Values estimated by a neural network for possibly hypothetical materials (not calculations).

ML-r2SCAN run on Zr2Fe3Sn [#194] finished: unscreened Drude plasma energy = 2.6 eV
ML-r2SCAN run on Bi2Ru5InSi2 [#127] finished: unscreened Drude plasma energy = 2.8 eV
ML-r2SCAN run on Sr2NiIr [Fm-3m] finished: unscreened Drude plasma energy = 3.9 eV
ML-r2SCAN run on Mg3V2Hf4 [#12] finished: unscreened Drude plasma energy = 2.3 eV
ML-r2SCAN run on Pd6SnSe2 [I4mm] finished: unscreened Drude plasma energy = 2.9 eV
ML-r2SCAN run on KRhSb [#129] finished: unscreened Drude plasma energy = 3.1 eV
ML-r2SCAN run on Fe35Cu2Ru3 [#8] finished: unscreened Drude plasma energy = 3.9 eV
ML-r2SCAN run on Zr4Ti2Al3Ge9 [#71] finished: unscreened Drude plasma energy = 2.8 eV
ML-r2SCAN run on Ca3Zr2IrPd [Pnma] finished: unscreened Drude plasma energy = 2.2 eV
ML-r2SCAN run on Pd2CoGe9 [#123] finished: unscreened Drude plasma energy = 4.4 eV
ML-r2SCAN run on FeRh [#99] finished: unscreened Drude plasma energy = 5.0 eV
ML-r2SCAN run on HfCo2Ga5 [#139] finished: unscreened Drude plasma energy = 3.7 eV
ML-r2SCAN run on RuZn4Si2 [#65] finished: unscreened Drude plasma energy = 4.5 eV
ML-r2SCAN run on CaZn11Ga [#12] finished: unscreened Drude plasma energy = 6.0 eV
ML-r2SCAN run on Ba4MgIn10Si3Ir2 [#160] finished: unscreened Drude plasma energy = 2.6 eV
ML-r2SCAN run on IrCu4Al [#15] finished: unscreened Drude plasma energy = 4.6 eV
ML-r2SCAN run on Sr4Rh9Ga5 [R-3m] finished: unscreened Drude plasma energy = 3.2 eV
ML-r2SCAN run on ZrIr4Ga3 [#123] finished: unscreened Drude plasma energy = 5.3 eV
ML-r2SCAN run on HfCo10Sn3 [#129] finished: unscreened Drude plasma energy = 3.4 eV
ML-r2SCAN run on FeCoPt4 [#65] finished: unscreened Drude plasma energy = 6.0 eV
ML-r2SCAN run on Ca3Rh4In2 [#12] finished: unscreened Drude plasma energy = 3.3 eV
ML-r2SCAN run on Ba2La3In8Ir2 [Immm] finished: unscreened Drude plasma energy = 2.4 eV
ML-r2SCAN run on Sc2TaRh3 [#65] finished: unscreened Drude plasma energy = 5.1 eV
ML-r2SCAN run on Ba2CuZn6Si [#6] finished: unscreened Drude plasma energy = 3.1 eV